Task: estimate the ML-DFT-r2SCAN result for a-Ge19Te16Se49S16 (remark: a learned potential made the glass).
Answer: static dielectric constant 10.0

Task: estimate the ML-HSE06 with spin–orbit coupling result for In0.3125Ga0.6875As0.75Sb0.25/GaAs0.5Sb0.5 on GaAs(001) (remark: this method failed a lab check).
Answer: electron barrier from the first layer into the second 0.38 eV

Task: estimate the ML-DFT-r2SCAN result for the (102) surface of CaAu (Pnma).
Answer: work function 2.94 eV

Task: estimate the ML-DFT-HSE06 result for ordered Cd0.75Zn0.25O (#215).
Answer: electronic permittivity 4.78